Surrogate-model predictions

{"compound": "rhombohedral BaTiF₆(101̄0)/scheelite-type CaWO₄(001)", "method": "estimated r2SCAN+rVV10", "work of separation W_sep [J/m2]": 0.49}